Estimates for ideal, clean interfaces

cubic HfC(100) grown on rhombohedral SrCN<sub>2</sub>(01-12) by ML-r2SCAN+rVV10 (remark: this method failed a lab check: work of separation) => work of separation W<sub>sep</sub> 0.82 J/m²
orthorhombic Fe<sub>3</sub>Al<sub>2</sub>Si<sub>4</sub>(010) grown on cubic Ge(111) by ML-r2SCAN+rVV10 (remark: this method failed a lab check: work of separation) => work of separation W<sub>sep</sub> 2.14 J/m²
Fd-3m MgRh2O4(100) on P3121 Te(10-10) by ML-r2SCAN+rVV10 => work of separation W<sub>sep</sub> 1.6 J/m²
Fd-3m ZnAl2O4(100) on Cmc21 Cs2Se3(010) by ML-r2SCAN+rVV10 => work of separation W<sub>sep</sub> 0.83 J/m²
trigonal BaMg<sub>2</sub>Sb<sub>2</sub>(0001) grown on tetragonal AlGaAs<sub>2</sub>(100) [zincblende (110)] by ML-r2SCAN+rVV10 => work of separation W<sub>sep</sub> 0.85 J/m²
body-centered cubic Mo(111) grown on orthorhombic WP<sub>2</sub>(111) by ML-r2SCAN+rVV10 => work of separation W<sub>sep</sub> 4.04 J/m²
Pm-3m NbRh3(110) on P63/mmc Ru(0001) by ML-r2SCAN+rVV10 => work of separation W<sub>sep</sub> 4.56 J/m²
C2/m In2Si2O7(010) on R-3m NaScO2(10-14) by ML-r2SCAN+rVV10 => work of separation W<sub>sep</sub> 1.59 J/m²